Note: every value here is a machine-learned estimate of the named method's result; none was calculated or measured. Some random noise has been added.

At the ML-estimated r²SCAN level, the dopant segregation energy (positive if the dopant prefers the semiconductor interior to every interface site) for carbon substituting for Ge placed at the TaRu (relaxed from COD 1523017)-on-Ge(001) interface (remark: an idealized interface) is -1.9 eV.
For the interfacial dopant segregation energy of zinc occupying one Si site at the junction of Co and Si(001) (remark: an idealized interface), ML-estimated r²SCAN yields -2.7 eV.
The pairing energy (positive means attraction) for neutral pair from neutral constituents for Zr on Zn's site next to interstitial Pd in zinc-blende ZnS (F-43m), according to ML-estimated HSE06, is 1.95 eV.
In the case of a defect pair of the platinum interstitial and an antimony atom occupying a tin lattice site in cassiterite (SnO₂), the binding energy (positive if they attract) (between neutral defects) from ML-estimated HSE06 is -0.1 eV.
The predicted interface segregation energy (lowest-energy interface site minus semiconductor bulk site) for the Cr_i defect at the interface of Si(001) with an overlayer of TaC (remark: an idealized interface), using ML-estimated r²SCAN, is -2.2 eV.
Result for substitutional gallium at the junction of YCu$_{2}$ and SiGe(001) (remark: an idealized interface), ML-estimated r²SCAN level, bulk-to-interface transfer energy (dopant energy at the best interface site minus that in the semiconductor): -0.4 eV.
ML-estimated HSE06 puts the binding energy (positive if they attract) (between neutral defects) for silicon-site aluminum complexed with silicon-site indium in zinc-blende GeSi (F-43m, cubic, atomically ordered alloy) at about 0.3 eV.
The table lists the ML-estimated r²SCAN bulk-to-interface segregation energy for interstitial platinum at the buried interface of NbIr-covered Si(001) (remark: an idealized interface) as -2.1 eV.
For the BTe2V cluster in diamond cubic silicon (#227) (remark: all defects neutral), ML-estimated HSE06 gives the overall binding energy as 6.7 eV.
If ML-estimated r2SCAN+rVV10 is used for a layer of Ni(001) on a substrate of TaN(001) (rock salt type) with carbon impurities at 1.5e15 cm⁻² sandwiched between them (remark: this method has passed no lab check, and failed one on pairs that react), the resulting work of separation after relaxation is about 2.6 J m⁻².
For the C3V complex in Ge (germanium) after capturing an extra platinum atom between lattice sites, we find the ML-estimated HSE06 interstitial trapping energy (energy before capture minus energy after, neutral charge states throughout) to be about 3.37 eV.
In the case of an interface between a-Tm$_{0.9}$Zn$_{0.1}$O$_{1.45}$ and Ge(001) containing one nitrogen atom in an interstitial position (remark: an idealized interface; a learned potential made the glass), the segregation energy (energy change on moving the dopant from inside the semiconductor to its most stable interface site) from ML-estimated r²SCAN is about -0.9 eV.
The short answer is that the ML-estimated r2SCAN+rVV10 work of separation after relaxation for the Au(111)/lithium niobate-structured LiNbO$_{3}$(11-20) junction incorporating 4.9 chlorine atoms per square nanometre (remark: this method failed a lab check: a work of adhesion's change between two substrates) is about 0.67 J m⁻².
Q: What is the ML-estimated r²SCAN separation energy per unit area (after relaxation, impurity kept on the side that minimizes the energy) for Pd-terminated delafossite-structured PdCoO$_{2}$(0001) covered first with 8.3e14 atoms/cm² of oxygen and then with Au(111) (remark: not checked against measurements)? A: 0.64 J m⁻².
For a system consisting of Pt(001)/rutile-structured RuO$_{2}$(100) with silicon at 0.36 monolayer coverage between film and substrate (remark: not checked against measurements), the ML-estimated r²SCAN impurity-modified work of separation is 1.44 J m⁻².
